# ML estimates for possibly hypothetical materials (not simulated directly)

At the ML-HSE06 hybrid DFT level, La6SmBiSe12 (C2) shows an electronic permittivity of 7.63. At the ML-r2SCAN meta-GGA level, Rb8Mg7HgOs3Au3Br42 (P1) shows an electronic permittivity by r2SCAN of 4.19.